# Learned estimates of DFT results for possibly hypothetical materials (not first-principles results)

- barium magnesium gallium phosphide (Ba2MgGa2P4) in C2/m, #12, for T = 300 K: ML-r2SCAN isotopically pure lattice thermal conductivity 1.79 W/(m K)
- C7H6Sr2S in P21/m: ML-r2SCAN+rVV10 predicted band gap 3.05 eV